None of the values below was calculated or measured; each is a machine-learned estimate of what the named method would yield. Some random noise has been added.

Method: surrogate r2SCAN+rVV10; property: work of separation (relaxed separated slabs minus the joined interface, per unit area, with the impurity on its preferred side); structure: Cr(110) on Ta2C(0001) (anti-CdI2 structure) with Cl at a coverage of 0.38 ML where the two meet (remark: this method has passed no lab check, and failed one on pairs that react); value: about 0.8 J/m2.
The separation energy per unit area (after relaxation, impurity kept on the side that minimizes the energy) obtained with surrogate r2SCAN for Rh(001) bonded to fluorite-type CaF2(111) with H at 0.40 monolayer coverage in between (remark: not checked against measurements) is about 0.0 J/m2.
Within surrogate r2SCAN+rVV10, the interfacial work of separation for the Al(111)-on-C49-type HfSi2(101) interface carrying 11.4 atoms/nm² of C (remark: this method has passed no lab check, and failed one on pairs that react) comes to 1.9 J/m².
Applied to a layer of Cu(111) on a substrate of rock salt-type CaO(001) with 5.0e14 atoms/cm² of C sandwiched between them (remark: this method failed a lab check: a work of adhesion's change between two substrates), surrogate r2SCAN+rVV10 gives the film-substrate work of separation (including relaxation, with the impurity remaining on the surface where it is more stable) as about 0.95 J/m2.
Checked the surrogate r2SCAN+rVV10 relaxed separation energy per unit area for Sb(0001) deposited over H at 1.78 monolayer coverage on TaN-ended ε-TaN-type TaN(11-21) (remark: this method has passed no lab check, and failed one on pairs that react) and got about 0.4 J/m².
With the surrogate r2SCAN+rVV10 functional, the interfacial work of separation (both surfaces relaxed, impurity retained by the one that binds it more strongly) for W(110) bonded to TiSi-ended Mn5Si3-type Ti5Si3(10-11) with H at a coverage of 2/3 ML in between (remark: this method has passed no lab check, and failed one on pairs that react) works out to 3.11 J/m².
Q: What is the surrogate r2SCAN+rVV10 work of separation after relaxation for Pb(001) bonded to Si-ended Mo3Si(110) (A15 structure) with 1.06 ML of B in between (remark: this method has passed no lab check, and failed one on pairs that react)? A: about 1.21 J/m2.
The value we adopt for the surrogate r2SCAN relaxed separation work of Pd(111) on wurtzite-type ZnO(11-20) with a sheet density of 1.3e15 O atoms per cm² where the two meet (remark: not checked against measurements) is about 0.8 J/m2.
The predicted relaxed work of separation (cost per unit area of detaching the film, with the impurity on the more favourable face) for In(101)/NiSi(011) (MnP structure) with 3.0 atoms/nm² of Cl between film and substrate (remark: not checked against measurements), using surrogate r2SCAN, is 0.87 J/m².
Using surrogate r2SCAN, we find that the interfacial work of separation (both surfaces relaxed, impurity retained by the one that binds it more strongly) for the Ir(001)/NaF(001) (rock salt structure) boundary decorated with 6.4e14 atoms/cm² of Zr (remark: not checked against measurements) is about 0.6 J/m2.
